Estimates, from a fitted model

# ML-estimated refraction index; ML-estimated shear modulus [gigapascals]; ML-estimated melting point [K]
NaBaF3, 1.46, 31, 1278
ZnCaPHO5, 1.70, 45, 1296
Al2Sr3Ge3O12, 1.78, 80, 1891
GaSrBO3F2, 1.64, 43, 1378
Al4BaO7, 1.67, 53, 2190
WCuF6 (#2), 1.69, 14, 690
Ca0.97Fe0.03O, 1.84, 77, 2646
TiK3F6, 1.39, 17, 1086